Formula & Symmetry & System & Theory & Remark & Result \\
\hline
ZrGe3Co2 & Fmm2 & - & ML-r²SCAN & - & ε$_2$^inter(2 eV) 21.1 \\
GaAlRbKSe$_4$ & P2$_1$/c & - & ML-r2SCAN+rVV10 shifted to the HSE06 gap & - & birefringence at a wavelength of 589 nm 0.080 \\
Hg2OF3 & Pm & - & ML-PBEsol+U & - & single-crystal elastic constant C12 50 GPa \\
InSbO$_3$ & P$\bar{3}$1c & - & ML-r2SCAN+rVV10 and r2SCAN & - & intensity of the strongest IR band 1444 km/mol \\
BaMg$_3$S$_4$ & P2/c & 300 K & ML-r²SCAN & - & median lifetime of the phonons responsible for heat conduction 5.7 ps \\
NiHfSi$_2$ & Amm2 & - & ML-r²SCAN & - & ε$_2$^inter(3 eV) 16.4 \\
CaBa$_2$N$_2$ & Pm & - & ML-HSE & - & α$_{el}$ 18.2 Å³ per formula unit \\
Ni4Sn & P4/nmm & - & ML-r²SCAN & - & maximum ρλ over the transport axes 13.0 ×10⁻¹⁶ Ω m² \\
AlAg$_2$S$_3$ & Imm2 & - & ML-r²SCAN & - & F$_{vib}$ including zero-point energy at 1000 K -394 meV/atom \\
AlMgCe$_6$ & I4/mmm & - & ML-r²SCAN & - & absorptance averaged over the solar spectrum in the opaque limit 33.8 % \\
TaMnFe2C & I-42m & - & ML-r²SCAN & - & resistivity × MFP along the best axis 18.5 ×10⁻¹⁶ Ω m² \\
AgCuZnGaS4 & I-4 & - & ML-r2SCAN+rVV10 & - & N(E$_F$) 0.65 per eV per atom \\
Ru$_2$Ni$_{12}$Cu$_3$Ga$_3$Zn$_5$ & Pm & - & ML-r²SCAN & - & ε$_2$^inter(2 eV) 20.2 \\
FeZrP & Pmmm & - & ML-r²SCAN & - & free-carrier plasma energy without interband screening 2.27 eV \\
MnBiS$_3$ & Pnma & - & ML-r²SCAN & - & bulk modulus of elasticity 39 GPa \\
MnBiTlS$_3$ & Cmcm & - & ML-r2SCAN+rVV10 & - & electron effective mass along c 0.66 m_0 \\
BiIrPd$_6$ & P4/mmm & - & ML-r²SCAN & - & mean sound velocity v$_m$ 2.01 km/s \\
Hf$_3$Sr$_2$S$_8$ & C2/m & - & ML-r2SCAN shifted to the HSE06 gap & - & energy at which direct absorption first reaches 10 per micrometre 3.21 eV \\
amorphous C27Co31Al30O12 at 3.035 g/cm³ & - & - & ML-r2SCAN+rVV10 & a learned potential made the glass & mean nearest-neighbour bond distance 1.925 Å \\
Au$_2$RhAg$_2$CoFe$_2$ & C2/m & - & ML-r²SCAN & - & ħω_p,min 4.67 eV \\
Ga$_{12}$O$_{17}$ & P6$_3$/mmc & 300 K & ML-r²SCAN & - & percentage contribution of four-phonon processes to the scattering of heat-carrying phonons 7.2 \\
Si$_{12}$H$_{11}$CdN$_5$O$_6$ & P$\bar{1}$ & - & ML-r2SCAN+rVV10 & - & ρ$_{calc}$ 2.26 g/cm³ \\
Sn$_{10}$Te$_2$Pd$_{24}$S$_3$ & Immm & - & ML-r²SCAN & - & luminous transmittance of a 10 nm thick film 28.0 % \\
MgSrGe$_2$O$_6$ & C2/c & - & ML-r²SCAN & - & highest polar longitudinal optical phonon frequency 890 1/cm \\